Estimates for ideal, clean interfaces

I4/mmm Dy2O2Te(101) on P63mc ZnS(10-10) by ML-estimated r²SCAN+rVV10 => interface separation energy 0.91 J/m^2
I4/mmm Sr2TiO4(001) on F-43m AlAs(110) by ML-estimated r²SCAN+rVV10 => interface separation energy 1.12 J/m^2
tetragonal Zr3Si(100)/tetragonal Bi2OS2(001) interface by ML-estimated r²SCAN+rVV10 (remark: this method failed a lab check: work of separation) => interface separation energy 2.95 J/m^2
Fm-3m Pd(110) on P6/mmm VB2(10-12) by ML-estimated r²SCAN+rVV10 => interface separation energy 4.42 J/m^2
cubic Ag(100)/tetragonal Cu2ZnGeS4(001) interface by ML-estimated r²SCAN+rVV10 (remark: this method failed a lab check: work of separation) => interface separation energy 0.91 J/m^2
La(001) on MoO2(010) (tugarinovite structure) by ML-estimated r²SCAN+rVV10 (remark: this method has passed no lab check, and failed one on pairs that react) => work of interfacial separation per unit area 2.97 J/m^2
cubic Mo(111)/hexagonal Nb2GaC(0001) interface by ML-estimated r²SCAN+rVV10 => interface separation energy 4.42 J/m^2
cubic RhSi(111)/orthorhombic Y4C5(010) interface by ML-estimated r²SCAN+rVV10 => interface separation energy 3.5 J/m^2